{"compound": "Al2Na5N", "space_group": "P-3m1", "method": "ML-DFT-r2SCAN", "electrical resistivity at 300 K [μΩ-cm]": 12}
{"compound": "Zr7C6Bi2", "space_group": "P-3m1", "method": "ML-DFT-PBEsol", "electrical resistivity at 300 K [μΩ-cm]": 21}
{"compound": "Ca2Zn4H3Rh5", "space_group": "P-6m2", "method": "ML-DFT-r2SCAN", "electrical resistivity at 300 K [μΩ-cm]": 27}
{"compound": "CoFe8Zr3", "space_group": "R3m", "method": "ML-DFT-r2SCAN", "electrical resistivity at 300 K [μΩ-cm]": 48}
{"compound": "In3Mg9Sr", "space_group": "C2/m", "method": "ML-DFT-r2SCAN", "electrical resistivity at 300 K [μΩ-cm]": 16}
{"compound": "ScCdSn", "space_group": "Cmmm", "method": "ML-DFT-r2SCAN", "electrical resistivity at 300 K [μΩ-cm]": 21}
{"compound": "Mn6CS2N2", "space_group": "C2/m", "method": "ML-DFT-r2SCAN", "electrical resistivity at 300 K [μΩ-cm]": 100}
{"compound": "W2Mo2Sn12ReNb15", "space_group": "P21/m", "method": "ML-PBEsol + SOC", "electrical resistivity at 300 K [μΩ-cm]": 92}